Neural-network predictions for known or invented materials

Crystal & Space group & Case & Method & Remark & Result \\
\hline
rhombohedral Bi2TeS2 & R-3m & point defect Te_{i}, in the growth regime where the defect forms most readily & ML-r2SCAN+rVV10 with HSE06 band edges & further charges may be stable & formation energy with Fermi level in mid gap 1.46 eV \\
crystalline WYN2/a-ZrO2 gate stack, with 7 O/nm² at the interface & - & - & ML-r2SCAN & a learned potential made the glass & unrelaxed work of separation 3.88 J/m² \\
Na(110) on MoC(10−11) (tungsten carbide structure) & - & - & ML-r2SCAN+rVV10 & this method failed a lab check & work of separation 1.22 J/m² \\
CoSi/AlGaN2(10-10) & - & - & ML-r2SCAN with HSE06 band edges & this method failed a lab check & electron barrier 1.64 eV \\